Surrogate-model predictions

HfO2 [Pca21], W–Mo defect pair (W_Hf–Mo_Hf) by ML-HSE06 → binding energy of the complex ((Mo_Hf-W_Hf)′′′′′′′′ from Mo_Hf′′′′ + W_Hf′′′′, > 0 is attractive) -0.98 eV
3C-SiC [F-43m], F–Y defect pair (F_i–Y_C) by ML-predicted HSE06 → binding energy of the complex ((Y_C-F_i)^{×} from Y_C^{•} + F_i′, > 0 is attractive) 1.95 eV
quartz (SiO2) [P3221], Li–F defect pair (Li_Si–F_O) by ML-HSE06 → binding energy of the complex ((F_O-Li_Si)′′ from F_O^{•} + Li_Si′′′, > 0 is attractive) 4.87 eV